# Values estimated by a neural network (not simulated directly)

Formula & Theory & Remark & Estimated Tauc gap [eV] \\
\hline
melt-quenched amorphous Te$_{45}$Ga$_{29}$Si$_{15}$Ge$_{11}$ & ML-r2SCAN with HSE06's shift & a learned potential made the glass; this method failed a lab check & 0.89 \\
amorphous Ta48Cr27Sb25 oxide & ML-r2SCAN with HSE06's shift & a learned potential made the glass; this method failed a lab check & 4.03 \\
amorphous Si71Cu29 oxynitride with 40% N & ML-r2SCAN with HSE06's shift & a learned potential made the glass; this method failed a lab check & 4.00 \\
amorphous Al87Ni13 oxide & ML-r2SCAN with HSE06's shift & a learned potential made the glass; this method failed a lab check & 4.76 \\
melt-quenched amorphous La$_{0.58}$Hf$_{0.42}$O$_{1.35}$N$_{0.24}$ & ML-r2SCAN with HSE06's shift & a learned potential made the glass; this method failed a lab check & 3.83 \\
melt-quenched amorphous WO$_3$-doped TiO$_2$ (20 mol% WO$_3$) & ML-r2SCAN with HSE06's shift & a learned potential made the glass; this method failed a lab check & 3.96 \\
melt-quenched amorphous SiO$_2$/Na$_2$O-doped CaO (8.2 mol% SiO$_2$ and 2 mol% Na$_2$O) & ML-r2SCAN with HSE06's shift & a learned potential made the glass; this method failed a lab check & 4.49 \\
melt-quenched amorphous TiO$_2$-doped HfO$_2$ (3 mol% TiO$_2$) & ML-r2SCAN with HSE06's shift & a learned potential made the glass; this method failed a lab check & 4.88 \\
melt-quenched amorphous Al$_{0.88}$Lu$_{0.07}$La$_{0.05}$O$_{0.88}$N$_{0.41}$ & ML-r2SCAN with HSE06's shift & a learned potential made the glass; this method failed a lab check & 4.69 \\
amorphous Si79Mg21 oxynitride with 41% N & ML-r2SCAN with HSE06's shift & a learned potential made the glass; this method failed a lab check & 5.28 \\
melt-quenched amorphous As$_{44}$Ge$_{30}$Te$_{26}$ & ML-r2SCAN with HSE06's shift & a learned potential made the glass; this method failed a lab check & 0.52 \\
melt-quenched amorphous Na$_{0.58}$Si$_{0.42}$O$_{0.59}$N$_{0.36}$ & ML-r2SCAN with HSE06's shift & a learned potential made the glass; this method failed a lab check & 4.11 \\
melt-quenched amorphous Si$_{57}$Te$_{25}$Ge$_{18}$ & ML-r2SCAN with HSE06's shift & a learned potential made the glass; this method failed a lab check & 0.84 \\
melt-quenched amorphous La$_{0.56}$In$_{0.44}$O$_{0.67}$N$_{0.55}$ & ML-r2SCAN with HSE06's shift & a learned potential made the glass; this method failed a lab check & 2.37 \\
melt-quenched amorphous HfO$_2$-La$_2$O$_3$-B$_2$O$_3$ (molar ratio 71:25.2:3.9) & ML-r2SCAN with HSE06's shift & a learned potential made the glass; this method failed a lab check & 5.49 \\
amorphous Cu71Al29 oxynitride with 37% N & ML-r2SCAN with HSE06's shift & a learned potential made the glass; this method failed a lab check & 2.91 \\
melt-quenched amorphous HfO$_2$-SiO$_2$-Nb$_2$O$_5$ (molar ratio 71.5:24.9:3.6) & ML-r2SCAN with HSE06's shift & a learned potential made the glass; this method failed a lab check & 4.68 \\
amorphous Ta61Si28Te11 oxide & ML-r2SCAN with HSE06's shift & a learned potential made the glass; this method failed a lab check & 4.64 \\
melt-quenched amorphous Si$_{0.62}$Zr$_{0.38}$O$_{1.31}$N$_{0.46}$ & ML-r2SCAN with HSE06's shift & a learned potential made the glass; this method failed a lab check & 4.08 \\
melt-quenched amorphous Se$_{63}$Te$_{21}$Ge$_{16}$ & ML-r2SCAN with HSE06's shift & a learned potential made the glass; this method failed a lab check & 1.25 \\
melt-quenched amorphous Al$_2$O$_3$-HfO$_2$-SiO$_2$-La$_2$O$_3$ (molar ratio 19.6:36.7:36.7:7) & ML-r2SCAN with HSE06's shift & a learned potential made the glass; this method failed a lab check & 6.10 \\
melt-quenched amorphous Se$_{42}$Si$_{38}$As$_{20}$ & ML-r2SCAN with HSE06's shift & a learned potential made the glass; this method failed a lab check & 1.95 \\
amorphous Ti51La40Lu9 oxide & ML-r2SCAN with HSE06's shift & a learned potential made the glass; this method failed a lab check & 4.46 \\
amorphous P17Ge8Se47Te28 & ML-r2SCAN with HSE06's shift & a learned potential made the glass; this method failed a lab check & 1.08 \\